Surrogate-model predictions for possibly hypothetical materials (not calculations):

compound & method & remark & work of separation (WoS) [J/m²] \\
\hline
interface between Zn(0001) and MgF$_{2}$(100) & ML-r2SCAN+rVV10 & this method failed a lab check & 0.24 \\